* YNdCs2Te4 (001) (P2/m): ML-DFT (r2SCAN) (remark: 4f levels left out) ionization potential 1.88 eV
* NaSrSnTaO6 (P4/nmm), (100) surface: ML-DFT (r2SCAN) ionization potential 5.84 eV